# Approximate values from a learned model for materials that may not exist

We ran ML-r²SCAN on SrGd3Ti4O12 (Pm) and found that its shear modulus is 86 GPa.
We ran ML-r²SCAN+rVV10 with HSE06 band edges on the interface between Cu(001) and CeO2(110) and found that its electron injection barrier is 0.91 eV.
When ZrZn3In13Ag17 (Imm2) is calculated with ML-r²SCAN, the intraband plasma frequency is 4.43 eV.
We ran ML-r²SCAN+rVV10 with HSE06 band edges on the tetragonal MnF2(100)/cubic C(110) heterojunction and found that its hole barrier from MnF2 into C is -0.33 eV.
When the (100) facet of Cu2Sn (Fm-3m) is calculated with ML-RPBE, the O adsorption energy (RPBE) is 0.91 eV.
When monolayer SnO on NiTe2 is calculated with ML-r²SCAN+rVV10 with HSE06 band edges (remark: this method failed a lab check), the electron injection barrier is 2.08 eV.
When UCu4Al8 (I4/mmm) is calculated with ML-r²SCAN, the bulk modulus B_0 is 114 GPa.
We ran an ML model of a dielectric-dependent hybrid + SOC on the junction between β-(In0.25Ga0.75)2O3 and β-(In0.125Ga0.875)2O3, pseudomorphic on β-Ga2O3(−201) (remark: this method failed a lab check) and found that its electron barrier from β-In0.5Ga1.5O3 into β-In0.25Ga1.75O3 is 0.12 eV.
When amorphous ZrGeSbSe (atomic ratio Zr:Ge:Sb:Se = 41:27:25:7) is calculated with ML-r²SCAN with HSE06's shift (remark: a learned potential made the glass; this method failed a lab check), the predicted Tauc band gap is 1.90 eV.
When amorphous Al–Si–Ti–O (23.9 at.% Al, 11.9 at.% Si, 1.5 at.% Ti and 62.7 at.% O) is calculated with ML-r²SCAN (remark: a learned potential made the glass), the predicted band gap including tail states is 3.35 eV.
When GaN with an a-Ge0.5Ta0.5O1.37N0.59 overlayer is calculated with ML-r²SCAN with hybrid band edges (remark: a learned potential made the glass; this method failed a lab check), the electron injection barrier is 0.93 eV.
When PbGaVF6 (P-31c) is calculated with ML-r²SCAN+U (remark: without LO-TO splitting), the highest optical phonon frequency at Γ is 512 cm^-1.
We ran ML-r²SCAN+rVV10 on amorphous Si–Ba–O–N (32.5 at.% Si, 6.7 at.% Ba, 38.9 at.% O and 21.9 at.% N) (remark: a learned potential made the glass) and found that its E_form is -2.31 eV per atom.
We ran an ML model of a dielectric-dependent hybrid + SOC on the junction between β-(In0.125Ga0.875)2O3 and β-Al0.25In0.5Ga1.25O3, pseudomorphic on β-Ga2O3(−201) (remark: this method failed a lab check) and found that its electron barrier from β-In0.25Ga1.75O3 into β-Al0.25In0.5Ga1.25O3 is 0.00 eV.
When amorphous SiO2/HfO2 with an oxide layer of 50% B and 50% Na is calculated with ML-r²SCAN (remark: a learned potential made the glass; this method failed a lab check; the HfO2 is largely crystalline), the Vth change is -1.098 V.
When Ag2MnO2(SbO4) (C2/m) is calculated with ML-HSE, the effective mass of a hole (m*_h) is 2.76 m_0.
When F4N5 (I4/m) is calculated with ML-r²SCAN, quasi-harmonic to first order, the r²SCAN orientation-averaged coefficient of linear thermal expansion at 300 K is 35.0 ppm/K.
We ran ML-r²SCAN with HSE06's shift on amorphous Ga47Si24In16Sn13 oxide (remark: a learned potential made the glass; this method failed a lab check) and found that its predicted Tauc band gap is 3.37 eV.
When Cl on O's site in Bi4Ti3O12 (Pc) is calculated with ML-r²SCAN with HSE06 band edges (remark: further charges may be stable), the (+1/0) charge transition level above the VBM is 3.27 eV.
We ran ML-r²SCAN on the (100) surface of SrCaW2O8 (I-4) and found that its E_surf is 0.65 J m-2.
When the (011) facet of Hf6Fe5Zn (Immm) is calculated with ML-r²SCAN, the WF is 3.70 eV.
When the (010) surface of BaVO3 (P-1) (from the bulk band edges) is calculated with ML-r²SCAN+U, the valence band maximum below the vacuum level is 3.05 eV.
We ran ML-r²SCAN on Li4MnSi2Te7 (C2) (temperature: 300) and found that its direction-averaged phonon thermal conductivity of the isotopically pure crystal at 300 K from the Boltzmann transport equation with r2SCAN is 2.16 W/m-K.
We ran ML-r²SCAN with HSE06 band edges on a beryllium-for-aluminum substitution in BaAl2Bi2O7 (R32) (in the growth that favours it most) (remark: further charges may be stable) and found that its formation energy ΔE_f with the Fermi level at the center of the bandgap is 0.83 eV.
We ran ML-r²SCAN+D3 on amorphous InSiTeSe (atomic ratio In:Si:Te:Se = 4:21:14:61) (remark: a learned potential made the glass) and found that its E_form is -0.27 eV per atom.
When Ba2ZrS4 (P42/ncm) is calculated with ML-HSE, the predicted band gap E_g is 1.48 eV.
When a dilute Pd solute in Ta (Pm-3n) is calculated with ML-r²SCAN, the impurity solution energy relative to its pure element is -1.00 eV.
We ran ML-r²SCAN on SiRhIn5 (Ibam) and found that its formation energy from the elements is -0.13 eV per atom.
When Ca2YNbO6 (P31m) is calculated with ML-r²SCAN, the electronic dielectric constant is 4.03.
When the (001) facet of Mo5W17GeSb (I4mm) is calculated with ML-RPBE, the H adsorption energy (RPBE) is -0.06 eV.
When RuTi on amorphous Al2O3 with 4.5 O/nm² between them is calculated with ML-r²SCAN (remark: a learned potential made the glass; this method failed a lab check), the effective gate work function φ_m,eff is 4.27 eV.
When MnGeTeO6 (P-31c) is calculated with ML-HSE06+D3, the formation energy from the elements is -1.53 eV per atom.